barium chromium tungsten oxide Ba₂CrWO₈ (No. 62), migration of the Ba vacancy, ion charge: 2, path: the easiest by ML-HSE06 on a learned potential's paths → migration barrier 1.3 eV
cubic YIr₂(110) with an orthorhombic Rh₂O₃(100) overlayer, fit 3 by ML-r²SCAN+rVV10 (remark: this method failed a lab check) → work of separation W_sep 3.9 J/m^2
barium niobium tungsten oxide Ba₂NbWO₈ (No. 14) by ML-r²SCAN → shear modulus of elasticity 30 GPa
Cu₃Au(111) on MgWO₄(1̄11) by ML-r²SCAN+rVV10 with HSE06 band edges → n-type barrier height 0.8 eV
Fe(110) on BaO(001) (rock salt structure) by ML-r²SCAN+rVV10 with HSE06 band edges → n-type barrier height 0.7 eV
MgTiN2 (Pna21) by ML-r²SCAN → isotope-pure κ_ph at T = 300 K, averaged over directions (BTE, r2SCAN) 42 W/(m K)
Rb₃LiNbBi₃O₈ (No. 18), (001) surface plane, from the bulk band edges by ML-r²SCAN → ionization potential 2.7 eV
potassium niobium oxide KNb₃O₈ (No. 63), Kᵢ, optimal growth conditions for forming the defect by ML-r²SCAN with HSE06 band edges (remark: further charges may be stable) → formation energy with the Fermi level at midgap -1.1 eV
K₂SeSO₆F₂ (No. 164) by ML-r²SCAN (remark: without LO-TO splitting) → top zone-centre optical mode 1150 cm⁻¹
SrZrGe2O7 (C2) by ML-HSE → heat of formation -2.6 eV per atom
Nb8GaGe7As8 (Cm), (20-1) surface by ML-r²SCAN → DFT-r2SCAN OH adsorption energy -0.6 eV
GeSiS₄ (No. 82), S_{Ge} by ML-HSE (remark: further charges may be stable) → transition level ε(0/1−) measured from the VBM 2.3 eV